Ge/Si₀.₄₀₆₂₅Ge₀.₅₃₁₂₅Sn₀.₀₆₂₅, pseudomorphic on InP(001)
functional: ML-HSE06 with spin–orbit coupling
remark: this method failed a lab check
electron barrier from the first layer into the second: 0.01 eV

Ga₀.₅₆₂₅Al₀.₄₃₇₅As/Mg₀.₂₅Zn₀.₇₅Se, pseudomorphic on InP(110)
functional: ML-HSE06 with spin–orbit coupling
remark: this method failed a lab check
electron barrier from the first layer into the second: -0.03 eV

In₀.₆₈₇₅Ga₀.₃₁₂₅As₀.₈₁₂₅P₀.₁₈₇₅/GaP, pseudomorphic on GaP₀.₃₁₂₅Sb₀.₆₈₇₅(110)
functional: ML-HSE06 with spin–orbit coupling
remark: this method failed a lab check
electron barrier from the first layer into the second: 0.23 eV

GaAs0.9375Sb0.0625/In0.0625Ga0.9375As on Si(110)
functional: ML-HSE06 with spin–orbit coupling
remark: this method failed a lab check
electron barrier from the first layer into the second: 0.00 eV

GaAs0.5Sb0.5/InP on InAs(001)
functional: ML-HSE06 with spin–orbit coupling
remark: this method failed a lab check
electron barrier from the first layer into the second: 0.01 eV

Sn₀.₀₉₃₇₅Ge₀.₉₀₆₂₅/Ga₀.₃₇₅In₀.₆₂₅P, pseudomorphic on GaAs(110)
functional: ML-HSE06 with spin–orbit coupling
remark: this method failed a lab check
electron barrier from the first layer into the second: 0.27 eV

Al₀.₅Ga₀.₅As₀.₈₇₅Sb₀.₁₂₅/Hg₀.₁₂₅Cd₀.₃₇₅Mg₀.₅S, pseudomorphic on In₀.₀₆₂₅Al₀.₉₃₇₅As(001)
functional: ML-HSE06 with spin–orbit coupling
remark: this method failed a lab check
electron barrier from the first layer into the second: -0.72 eV

Al₀.₆₂₅In₀.₃₇₅P/InSb, pseudomorphic on GaAs(001)
functional: ML-HSE06 with spin–orbit coupling
remark: this method failed a lab check
electron barrier from the first layer into the second: -0.39 eV

CdTe/CdS0.1875Se0.3125Te0.5 on Cd0.5Mg0.5Te(001)
functional: ML-HSE06 with spin–orbit coupling
remark: this method failed a lab check
electron barrier from the first layer into the second: -0.39 eV

In₀.₁₈₇₅Ga₀.₈₁₂₅As₀.₇₅P₀.₂₅/In₀.₃₇₅Al₀.₆₂₅As₀.₁₂₅P₀.₈₇₅, pseudomorphic on In₀.₄₃₇₅Al₀.₅₆₂₅As(001)
functional: ML-HSE06 with spin–orbit coupling
remark: this method failed a lab check
electron barrier from the first layer into the second: 0.33 eV

GaAs0.25P0.75/InP on GaSb(001)
functional: ML-HSE06 with spin–orbit coupling
remark: this method failed a lab check
electron barrier from the first layer into the second: 0.10 eV

Sn₀.₀₆₂₅Si₀.₉₃₇₅/Zn₀.₁₈₇₅Mg₀.₈₁₂₅S₀.₉₃₇₅Te₀.₀₆₂₅, pseudomorphic on Ge(001)
functional: ML-HSE06 with spin–orbit coupling
remark: this method failed a lab check
electron barrier from the first layer into the second: 0.74 eV